Estimates from a network trained on simulations:

With an ML model of a dielectric-dependent hybrid+SOC, we obtain for β-(In0.25Ga0.75)2O3/β-(In0.125Ga0.875)2O3 on a (−201) β-Al0.5In0.25Ga1.25O3 substrate (remark: this method failed a lab check) an Ec(second layer) - Ec(first layer) of 0.1 eV.

With an ML model of a dielectric-dependent hybrid+SOC, we obtain for SrSnO3/SrHf0.75Sn0.25O3 on a (001) SmScO3 substrate (remark: this method failed a lab check) an Ec(second layer) - Ec(first layer) of 2.4 eV.

Calculations on Ca0.5Pb0.5Hf0.5Ti0.5O3/La0.5Bi0.5Al0.25Sc0.75O3 on a (001) Ba0.5Pb0.5TiO3 substrate with an ML model of a dielectric-dependent hybrid+SOC (remark: this method failed a lab check) yield an Ec(second layer) - Ec(first layer) of 0.2 eV.

Calculations on KTaO3/SrSn0.5Ti0.5O3 on a (001) BaTiO3 substrate with an ML model of a dielectric-dependent hybrid+SOC (remark: this method failed a lab check) yield an Ec(second layer) - Ec(first layer) of 1.3 eV.

Calculations on NaTaO3/SrHf0.25Ge0.75O3 on KTa0.75Sb0.25O3(001) with an ML model of a dielectric-dependent hybrid+SOC (remark: this method failed a lab check) yield an Ec(second layer) - Ec(first layer) of 0.4 eV.

Calculations on KTa0.5Sb0.5O3/K0.5Na0.5TaO3 on a (001) KTaO3 substrate with an ML model of a dielectric-dependent hybrid+SOC (remark: this method failed a lab check) yield an Ec(second layer) - Ec(first layer) of -0.8 eV.

With an ML model of a dielectric-dependent hybrid+SOC, we obtain for PbHf0.75Ge0.25O3/PbTiO3 on a (001) Sr0.5Pb0.5Zr0.5Sn0.5O3 substrate (remark: this method failed a lab check) an Ec(second layer) - Ec(first layer) of -0.8 eV.

With an ML model of a dielectric-dependent hybrid+SOC, we obtain for BiScO3/PbSn0.75Ti0.25O3 on a (001) NdGaO3 substrate (remark: this method failed a lab check) an Ec(second layer) - Ec(first layer) of -0.4 eV.

Calculations on β-Y0.5Lu0.25Ga1.25O3/β-Ga2O3 on β-Al0.25Ga1.75O3(−201) with an ML model of a dielectric-dependent hybrid+SOC (remark: this method failed a lab check) yield an Ec(second layer) - Ec(first layer) of -0.7 eV.

With an ML model of a dielectric-dependent hybrid+SOC, we obtain for β-Al0.5Ga1.5O3/β-Al1.25Ga0.75O3 on β-Al1.25In0.5Ga0.25O3(−201) (remark: this method failed a lab check) an Ec(second layer) - Ec(first layer) of 0.7 eV.

With an ML model of a dielectric-dependent hybrid+SOC, we obtain for β-Al1.5Ga0.5O3/β-Ga2O3 on β-In0.5Ga1.5O3(001) (remark: this method failed a lab check) an Ec(second layer) - Ec(first layer) of -1.2 eV.

Calculations on BaTiO3/PbZr0.25Ge0.75O3 on a (001) KTaO3 substrate with an ML model of a dielectric-dependent hybrid+SOC (remark: this method failed a lab check) yield an Ec(second layer) - Ec(first layer) of 0.4 eV.